Approximate values from a learned model for known or invented materials

ML-r2SCAN with HSE06 band edges predicts that substitutional Be on the Ga site in β-GaLiO2 (remark: further charges may be stable) has a (−/0) CTL above the VBM of 1.80 eV.
ML-DFT-r2SCAN predicts that Y6ScInSb8Ru2 (space group P4/nmm) has a plasma energy of 3.70 eV.